{"formula": "crystalline CdPt on amorphous Al2O3 with 7 O/nm² between them", "xc": "ML-r²SCAN", "remark": "a learned potential made the glass", "unrelaxed W_sep [J/m^2]": 2.7}
{"formula": "Zr3Ru electrode on a-Al2O3, with 2 interfacial O atoms per nm²", "xc": "ML-r²SCAN", "remark": "a learned potential made the glass", "unrelaxed W_sep [J/m^2]": 3.3}
{"formula": "LaSn electrode on a-HfO2, with 2 interfacial O atoms per nm²", "xc": "ML-r²SCAN", "remark": "a learned potential made the glass", "unrelaxed W_sep [J/m^2]": 2.9}
{"formula": "Ir3Sb electrode on a-ZrO2", "xc": "ML-r²SCAN", "remark": "a learned potential made the glass", "unrelaxed W_sep [J/m^2]": 0.6}
{"formula": "AlOs electrode on a-SiO2", "xc": "ML-r²SCAN", "remark": "a learned potential made the glass", "unrelaxed W_sep [J/m^2]": 0.9}
{"formula": "Hf3Sb electrode on a-Al2O3, with 4.5 interfacial O atoms per nm²", "xc": "ML-r²SCAN", "remark": "a learned potential made the glass", "unrelaxed W_sep [J/m^2]": 2.7}
{"formula": "Nb3Pt electrode on a-Al2O3", "xc": "ML-r²SCAN", "remark": "a learned potential made the glass", "unrelaxed W_sep [J/m^2]": 2.6}
{"formula": "V3Os electrode on a-HfO2", "xc": "ML-r²SCAN", "remark": "a learned potential made the glass", "unrelaxed W_sep [J/m^2]": 3.3}
{"formula": "largely disordered Y electrode on a-ZrO2", "xc": "ML-r²SCAN", "remark": "a learned potential made the glass", "unrelaxed W_sep [J/m^2]": 5.1}
{"formula": "crystalline TaTiN2 electrode on a-SiO2", "xc": "ML-r²SCAN", "remark": "a learned potential made the glass", "unrelaxed W_sep [J/m^2]": 0.4}
{"formula": "Sn3Re electrode on a-SiO2", "xc": "ML-r²SCAN", "remark": "a learned potential made the glass", "unrelaxed W_sep [J/m^2]": 0.0}
{"formula": "CdNi electrode on a-Al2O3", "xc": "ML-r²SCAN", "remark": "a learned potential made the glass", "unrelaxed W_sep [J/m^2]": 0.6}
{"formula": "CuNi electrode on a-ZrO2", "xc": "ML-r²SCAN", "remark": "a learned potential made the glass", "unrelaxed W_sep [J/m^2]": 1.5}
{"formula": "largely disordered La electrode on a-Al2O3", "xc": "ML-r²SCAN", "remark": "a learned potential made the glass", "unrelaxed W_sep [J/m^2]": 3.7}
{"formula": "largely disordered Tl3Mg on amorphous Al2O3 with 2 O/nm² between them", "xc": "ML-r²SCAN", "remark": "a learned potential made the glass", "unrelaxed W_sep [J/m^2]": 1.9}
{"formula": "Rh3Hf electrode on a-Al2O3", "xc": "ML-r²SCAN", "remark": "a learned potential made the glass", "unrelaxed W_sep [J/m^2]": 2.0}
{"formula": "Sb on amorphous ZrO2 with 2 O/nm² between them", "xc": "ML-r²SCAN", "remark": "a learned potential made the glass", "unrelaxed W_sep [J/m^2]": 1.3}
{"formula": "Ga3Ru on amorphous Al2O3 with 4.5 O/nm² between them", "xc": "ML-r²SCAN", "remark": "a learned potential made the glass", "unrelaxed W_sep [J/m^2]": 2.2}
{"formula": "ReY electrode on a-Al2O3", "xc": "ML-r²SCAN", "remark": "a learned potential made the glass", "unrelaxed W_sep [J/m^2]": 3.0}
{"formula": "crystalline Zr3NbC4 electrode on a-SiO2", "xc": "ML-r²SCAN", "remark": "a learned potential made the glass", "unrelaxed W_sep [J/m^2]": 1.0}
{"formula": "crystalline AgCd electrode on a-ZrO2, with 2 interfacial O atoms per nm²", "xc": "ML-r²SCAN", "remark": "a learned potential made the glass", "unrelaxed W_sep [J/m^2]": 2.2}
{"formula": "CoPd electrode on a-ZrO2", "xc": "ML-r²SCAN", "remark": "a learned potential made the glass", "unrelaxed W_sep [J/m^2]": 1.3}
{"formula": "crystalline Ti3Ta on amorphous Al2O3 with 7 O/nm² between them", "xc": "ML-r²SCAN", "remark": "a learned potential made the glass", "unrelaxed W_sep [J/m^2]": 2.3}
{"formula": "AlLa electrode on a-Al2O3", "xc": "ML-r²SCAN", "remark": "a learned potential made the glass", "unrelaxed W_sep [J/m^2]": 2.3}